Surrogate-model predictions

| crystal | space group | system | method | result |
|---|---|---|---|---|
| monoclinic ZrO2 | - | Mn in interstitial configuration in the +1 charge state | ML-estimated r2SCAN | migration energy 2.92 eV |
| ZnO | P63mc | bismuth migration by the interstitial mechanism, wurtzite, charge +5 | ML-r2SCAN | migration barrier 1.88 eV |
| titanium dioxide | I4_1/amd, no. 141 | interstitial vanadium diffusion, anatase, +2 charge state | ML-estimated r2SCAN | migration barrier 1.19 eV |
| AlAs | F-43m | vacancy-mediated N diffusion, zinc-blende, on As's site, paired with a vacancy of As, charge +1 | estimated r2SCAN | migration barrier 2.68 eV |
| bcc W | - | Ba on W moving with a neighbouring V_W | ML-r2SCAN | diffusion barrier 2.32 eV |
| rhombohedral LaAlO3 | - | Cr interstitial in charge state +2 | estimated r2SCAN | migration barrier 1.72 eV |
| C | Fd-3m | Ti(i) carrying total charge +2, diamond-cubic | ML-estimated HSE06 | migration barrier 2.2 eV |
| GaSb | F-43m | Re_i carrying total charge 0, zinc-blende | ML-predicted r2SCAN | activation energy for migration 0.74 eV |